Estimates for ideal, clean interfaces

P-3m1 TiSe2(0001) on P6/mmm YB2(11-20) was studied in ML-predicted r2SCAN+rVV10, where its separation work equals 1.31 J m⁻².

Within ML-predicted r2SCAN+rVV10, a film of NiAl(110) on orthorhombic SrZrO3(010) (remark: this method failed a lab check: work of separation) is found to have a separation work of 1.39 J m⁻².

a film of Ni(111) on Cs2TeCl6(111) was studied in ML-predicted r2SCAN+rVV10 (remark: this method failed a lab check: work of separation), where its separation work equals 0.79 J m⁻².

Within ML-predicted r2SCAN+rVV10, a film of Nb4N5(100) on ZnAl2S4(100) (remark: this method failed a lab check: work of separation) is found to have a separation work of 1.33 J m⁻².

a film of Mo(111) on ε-GaSe(0001) was studied in ML-predicted r2SCAN+rVV10 (remark: this method failed a lab check: work of separation), where its separation work equals 1.24 J m⁻².

Within ML-predicted r2SCAN+rVV10, a film of Ba2PbO4(001) on RbH(100) is found to have a separation work of 0.74 J m⁻².

a film of TiAlN2(001) [rock salt (100)] on Gd3BiO3(20-1) was studied in ML-predicted r2SCAN+rVV10 (remark: this method failed a lab check: work of separation), where its separation work equals 1.65 J m⁻².

Within ML-predicted r2SCAN+rVV10, a film of TaSi2(10-10) on Rh(111) is found to have a separation work of 4.82 J m⁻².

Pbcn V2C(111) on I-4 BAsO4(100) was studied in ML-predicted r2SCAN+rVV10 (remark: this method failed a lab check: work of separation), where its separation work equals 2.54 J m⁻².

Within ML-predicted r2SCAN+rVV10, a film of TiB2(0001) on LiO(0001) (remark: this method failed a lab check: work of separation) is found to have a separation work of 10.42 J m⁻².

a film of Cr(110) on LuIr2(100) was studied in ML-predicted r2SCAN+rVV10, where its separation work equals 4.36 J m⁻².

I4/mmm In(101) on Fm-3m YH2(111) was studied in ML-predicted r2SCAN+rVV10, where its separation work equals 1.18 J m⁻².

Within ML-predicted r2SCAN+rVV10, P-6m2 ZrTe(10-11) on R-3m CdCl2(0001) (remark: this method failed a lab check: work of separation) is found to have a separation work of 0.94 J m⁻².

Within ML-predicted r2SCAN+rVV10, Ba(110)/anti-CdI2-type Nb2C(01−12) (remark: this method has passed no lab check, and failed one on pairs that react) is found to have an ideal work of separation (W_sep) of 1.65 J m⁻².

Within ML-predicted r2SCAN+rVV10, Immm V3B4(001) on P63/mmc AuSn(0001) is found to have a separation work of 3.35 J m⁻².

P63/mmc ScTe(10-13) on Fm-3m Co2FeAl(111) was studied in ML-predicted r2SCAN+rVV10, where its separation work equals 3.31 J m⁻².

Within ML-predicted r2SCAN+rVV10, a film of ZrTe3(001) on RuSb2(010) (remark: this method failed a lab check: work of separation) is found to have a separation work of 0.53 J m⁻².

Within ML-predicted r2SCAN+rVV10, Pm-3m MgPd(100) on Fm-3m K2O(111) (remark: this method failed a lab check: work of separation) is found to have a separation work of 0.6 J m⁻².

Within ML-predicted r2SCAN+rVV10, Cmc21 Al4CO4(110) on Fm-3m K2Te(111) is found to have a separation work of 0.71 J m⁻².

a film of YB6(111) on NdB6(111) was studied in ML-predicted r2SCAN+rVV10, where its separation work equals 2.96 J m⁻².

a film of As(0001) on Dy(0001) was studied in ML-predicted r2SCAN+rVV10, where its separation work equals 2.02 J m⁻².

Within ML-predicted r2SCAN+rVV10, a film of YH2(110) on Pd7Se2(001) is found to have a separation work of 2.85 J m⁻².

Within ML-predicted r2SCAN+rVV10, I41/amd Sn(110) on Fm-3m RbCl(100) (remark: this method failed a lab check: work of separation) is found to have a separation work of 0.22 J m⁻².

Ca(111)/rock salt-type VN(001) was studied in ML-predicted r2SCAN+rVV10 (remark: this method has passed no lab check, and failed one on pairs that react), where its ideal work of separation (W_sep) equals 1.56 J m⁻².